ML-r²SCAN with HSE06's shift predicts that glassy Y–Sc–Zr–Hf–O (29.5 at.% Y, 6.3 at.% Sc, 1.6 at.% Zr, 2 at.% Hf and 60.7 at.% O) (remark: a learned potential made the glass; this method failed a lab check) has a predicted E_Tauc of 5.32 eV.
ML-r²SCAN with HSE06's shift gives glassy Sn–Ga–Si–O (12.7 at.% Sn, 12 at.% Ga, 10.6 at.% Si and 64.7 at.% O) (remark: a learned potential made the glass; this method failed a lab check) a predicted E_Tauc of 3.29 eV.
ML-r²SCAN with HSE06's shift gives glassy AsSeS (atomic ratio As:Se:S = 34:26:40) (remark: a learned potential made the glass; this method failed a lab check) a predicted E_Tauc of 1.84 eV.
ML-r²SCAN with HSE06's shift gives glassy Nb–Te–Ba–O (18 at.% Nb, 9.8 at.% Te, 3.8 at.% Ba and 68.4 at.% O) (remark: a learned potential made the glass; this method failed a lab check) a predicted E_Tauc of 3.87 eV.
ML-r²SCAN with HSE06's shift predicts that glassy Hf–Al–Zr–Si–O (26.2 at.% Hf, 4.4 at.% Al, 2 at.% Zr, 1.4 at.% Si and 65.9 at.% O) (remark: a learned potential made the glass; this method failed a lab check) has a predicted E_Tauc of 5.50 eV.
ML-r²SCAN with HSE06's shift gives glassy La–Hf–O–N (42.2 at.% La, 2.2 at.% Hf, 31.1 at.% O and 24.4 at.% N) (remark: a learned potential made the glass; this method failed a lab check) a predicted E_Tauc of 2.71 eV.
ML-r²SCAN with HSE06's shift gives glassy Si–Mg–Ba–O–N (35.2 at.% Si, 2.8 at.% Mg, 2.4 at.% Ba, 27.4 at.% O and 32.2 at.% N) (remark: a learned potential made the glass; this method failed a lab check) a predicted E_Tauc of 4.95 eV.
ML-r²SCAN with HSE06's shift gives glassy GeAsS (atomic ratio Ge:As:S = 22:15:63) (remark: a learned potential made the glass; this method failed a lab check) a predicted E_Tauc of 2.29 eV.
ML-r²SCAN with HSE06's shift predicts that glassy Al–Si–Ti–O (17.8 at.% Al, 12.7 at.% Si, 5.8 at.% Ti and 63.7 at.% O) (remark: a learned potential made the glass; this method failed a lab check) has a predicted E_Tauc of 4.45 eV.
ML-r²SCAN with HSE06's shift gives glassy GeTeSe (atomic ratio Ge:Te:Se = 77:15:8) (remark: a learned potential made the glass; this method failed a lab check) a predicted E_Tauc of 0.36 eV.
ML-r²SCAN with HSE06's shift predicts that glassy ScAsSbSe (atomic ratio Sc:As:Sb:Se = 18:5:19:58) (remark: a learned potential made the glass; this method failed a lab check) has a predicted E_Tauc of 1.63 eV.
ML-r²SCAN with HSE06's shift predicts that glassy SbTeSe (atomic ratio Sb:Te:Se = 41:7:52) (remark: a learned potential made the glass; this method failed a lab check) has a predicted E_Tauc of 1.23 eV.